* CsMgAuTe$_2$ in Cmme: ML-r2SCAN r2SCAN-calculated gap in the absence of spin-orbit effects 2.3 eV
* C$_{16}$Li$_{12}$Cl$_2$O$_2$Cr in P-1: ML-r2SCAN r2SCAN-calculated gap in the absence of spin-orbit effects 1.6 eV
* TeI4 in C2/c: ML-r2SCAN r2SCAN-calculated gap in the absence of spin-orbit effects 1.7 eV
* LaSc$_2$IO$_8$ in P4mm: ML-r2SCAN r2SCAN-calculated gap in the absence of spin-orbit effects 2.0 eV
* N$_9$H$_{19}$O$_4$PSi in P2$_1$: ML-r2SCAN r2SCAN-calculated gap in the absence of spin-orbit effects 4.7 eV
* NdCuO$_3$ in P2$_1$: ML-r2SCAN (remark: 4f levels left out) r2SCAN-calculated gap in the absence of spin-orbit effects 0.7 eV
* AgBiSnSe$_3$ in P2$_1$/m: ML-r2SCAN r2SCAN-calculated gap in the absence of spin-orbit effects 0.9 eV
* BeAl$_2$Se$_4$ in I-4: ML-r2SCAN r2SCAN-calculated gap in the absence of spin-orbit effects 3.1 eV
* BaAgRhF$_6$ in P312: ML-r2SCAN r2SCAN-calculated gap in the absence of spin-orbit effects 2.6 eV
* Ra$_3$Ru$_2$Se$_3$O$_{17}$ in P2$_1$/c: ML-r2SCAN r2SCAN-calculated gap in the absence of spin-orbit effects 1.2 eV
* W$_3$Se$_4$S$_2$ in P3m1: ML-r2SCAN r2SCAN-calculated gap in the absence of spin-orbit effects 0.7 eV
* Si$_4$As$_{16}$IrOs$_3$ in P-1: ML-r2SCAN r2SCAN-calculated gap in the absence of spin-orbit effects 0.5 eV